Estimated by a model fitted to DFT

compound & symmetry & system & functional & result \\
\hline
alpha-quartz SiO2 & - & Zr_Si substitution paired with a C_i interstitial & ML-predicted HSE06 & defect-pair binding energy for Zr_Si(0) + C_i(-1) → Zr_Si–C_i(-1) 1.1 eV \\
polar orthorhombic HfO2 & - & single Sn atom replacing Hf directly beside the O_i defect & ML-predicted HSE06 & binding energy associated with Sn_Hf(0) + O_i(-2) → Sn_Hf–O_i(-2) 0.2 eV \\
wurtzite AlN & - & missing nitrogen atom next to a Mn_i interstitial & estimated HSE06 & binding energy associated with v_N(+2) + Mn_i(+2) → v_N–Mn_i(+4) -0.74 eV \\
cubic AlAs & - & N interstitial with an interstitial Fe atom as its nearest neighbour & ML-estimated HSE06 & complex binding energy with E_F at the valence band's top 0.57 eV \\
diamond cubic Si & - & interstitial Cu in the first coordination shell of a single O interstitial & ML-HSE06 & binding energy (positive if they attract) (Cu_i(0) + O_i(0) → Cu_i–O_i(0)) 0.24 eV \\
wurtzite GaN & - & K at a Ga site next to La substituting for Ga & ML-predicted HSE06 & binding energy (Fermi level at the conduction band's bottom) 0.19 eV \\
c-BN & - & defect pair of interstitial vanadium and a substitutional Si impurity at the B site & estimated DFT-HSE06 & pair binding energy for neutral pair from neutral constituents (> 0 is attractive) 2.81 eV \\
4H-SiC & - & bromine replacing a silicon atom paired with an extra, interstitial iron atom & estimated HSE06 & binding energy (positive if they attract) (between neutral defects) 1.3 eV \\
SiGe, ordered as zinc blende (the real alloy is random) & - & Hf occupying one Ge site paired with the Al-on-Ge substitution at nearest-neighbour distance & ML-estimated HSE06 & energy gain upon Al_Ge(-1) + Hf_Ge(0) → Al_Ge–Hf_Ge(-1) 0.03 eV \\
B1 MgO & - & fluorine in place of one oxygen atom beside substitutional arsenic on the oxygen sublattice & ML-predicted HSE06 & reaction energy gain for As_O(-1) + F_O(+1) → As_O–F_O(0) 0.71 eV \\
zinc-blende ZnSe & - & vacancy on the Se site beside In replacing a Zn atom & ML-HSE06 & pair binding energy (In_Zn(+1) + v_Se(+2) → In_Zn–v_Se(+3)) -0.8 eV \\
wurtzite ZnO & P63mc & single Zn vacancy and a single P atom replacing O on neighbouring sites & ML-HSE06 & energy released by the reaction P_O(+3) + v_Zn(0) → P_O–v_Zn(+3) 6 eV \\
InGaZnO4 & P2/m & Li_i defect paired with Ag on the Zn sublattice at nearest-neighbour distance, an ordered alloy & ML-estimated HSE06 & complex binding energy, Ag_Zn(0) + Li_i(+1) → Ag_Zn–Li_i(+1) 0.21 eV \\
CaF2 & Fm-3m & Al_Ca-Sc_Ca pair & estimated HSE06 & pair binding energy (Al_Ca(0) + Sc_Ca(0) → Al_Ca–Sc_Ca(0)) 0.99 eV \\
rhombohedral LaAlO3 & - & missing lanthanum atom beside beryllium in place of one lanthanum atom & ML-HSE06 & binding energy (positive if they attract) (Fermi level at the conduction band's bottom) -0.36 eV \\
c-In2O3 & - & Na replacing an In atom next to a F atom at an interstitial site & ML-HSE06 & equilibrium binding energy at the conduction band's bottom -0.39 eV \\
α-Al2O3 & - & single Ni interstitial with a vacancy on the O sublattice as its nearest neighbour & estimated HSE06 & binding energy (Fermi level at mid-gap) 1.8 eV \\
β-Si3N4 & - & single Ag atom replacing Si and substitutional I on the N site side by side & ML-estimated HSE06 & fixed-charge binding energy (q = -3) 1.58 eV \\
2H-WSe2 & P63/mmc & interstitial Ni adjacent to a single Al atom replacing W & estimated HSE06 & binding energy (positive if they attract) (Al_W(-2) + Ni_i(+1) → Al_W–Ni_i(-1)) 1.27 eV \\
Hf0.5Zr0.5O2 in hafnia's polar orthorhombic form, with Hf and Zr in alternate (001) planes & - & substitutional silicon on the hafnium sublattice beside silver at a zirconium site & ML-HSE06 & charge-neutral pair binding energy 1.19 eV \\
orthorhombic Si2N2O & - & nearest-neighbor pair of a hydrogen interstitial and a manganese atom occupying a silicon site & estimated HSE06 & neutral binding energy 3.51 eV \\
alpha-SnO & P4/nmm & nearest-neighbor pair of Cl at an O site and Cl at an O site & surrogate HSE06 & binding energy (positive if they attract) (Fermi level at the conduction band's bottom) -0.13 eV \\
zinc-blende GaAs & F-43m & Ni on the Ga site paired with S in place of one As atom & ML-HSE06 & defect-pair binding energy for Ni_Ga(-1) + S_As(+1) → Ni_Ga–S_As(0) 0.53 eV \\
tungstenite (WS2) & P63/mmc & complex of substitutional Hf on the W sublattice and a missing W atom & estimated HSE06 & binding energy (positive if they attract) (Hf_W(-1) + v_W(-1) → Hf_W–v_W(-2)) 0.83 eV \\
C & Fd-3m & Ga_C-Re_C complex & ML-HSE06 & energy lowering upon pairing, Ga_C(-1) + Re_C(+2) → Ga_C–Re_C(+1) 2.76 eV \\
monoclinic ZrO2 & - & Hf on Zr's site next to Sb on Zr's site & ML-estimated HSE06 & binding energy (positive if they attract) (Hf_Zr(0) + Sb_Zr(+1) → Hf_Zr–Sb_Zr(+1)) 0 eV \\